Rough figures, taken from calculations and perturbed at random

InGaZnO4 [P2/m], complex of the Si-on-Ga substitution and a vacant Ga site at nearest-neighbour separation, an ordered alloy
functional: approximate HSE06
remark: the host may rearrange around Si_Ga–v_Ga(+1); Si_Ga–v_Ga can rearrange into a lower defect
position of the +1/-2 level above the VBM: 0.56 eV

β-Ga2O3, Be_Ga-Li_Ga pair
functional: approximate HSE06
remark: the host may rearrange around Be_Ga–Li_Ga(+1)
+1/0 thermodynamic level (from VBM): 1.48 eV

alpha-quartz SiO2 [P3221], substitutional Mg on the Si site paired with a single As atom replacing Si at nearest-neighbour distance
functional: approximate HSE06
remark: the host may rearrange around As_Si–Mg_Si(+1)
transition level above valence band (+1/0): 1.13 eV

ferroelectric orthorhombic HfO2, Zr_Hf substitutional defect in the first coordination shell of Ta at a site normally held by Hf
functional: approximate HSE06
remark: some electrons of Ta_Hf–Zr_Hf(-4) may be the host's own
location of ε(-3/-4) above the valence band edge: 5.12 eV

cuprite Cu2O, Cl_O-V_Cu pair
functional: approximate HSE06
thermodynamic charge transition level (0/-1) from the valence band: 1.94 eV

HfZrO4 [Pc], N on the O site, an ordered alloy
functional: approximate HSE06
remark: the host may rearrange around N_O(+5); N_O(+5) may not be converged
thermodynamic charge transition level (+5/+3) from the valence band: 1.07 eV

diamond, substitutional Sn on the C sublattice beside O on the C site
functional: approximate HSE06
E(+2/+1) − E_VBM: 0.08 eV

4H-SiC, complex of Al in place of one Si atom and Mg replacing a Si atom
functional: approximate HSE06
remark: at or just beyond a band edge in HSE06
transition level above valence band (+1/0): 0.07 eV

alpha-Al2O3, complex of C on the O sublattice and the Ca-on-Al substitution at nearest-neighbour separation
functional: approximate HSE06
remark: the host may rearrange around C_O–Ca_Al(+2); the host may rearrange around C_O–Ca_Al(+3)
+3/+2 ionization level above the VBM: 2.12 eV

zircon (ZrSiO4), F on O's site next to interstitial H
functional: approximate HSE06
0/-1 level relative to the VBM: 5.8 eV

ZB InP, Cd on In's site next to a vacancy of In
functional: approximate HSE06
remark: Cd_In–v_In can rearrange into a lower defect; at or just beyond a band edge in HSE06
-3/-4 ionization level above the VBM: 1.51 eV

rhombohedral LaAlO3 [R-3c], F substituting for O paired with an O vacancy
functional: approximate HSE06
ε(+2/+1) − E_V: 3.42 eV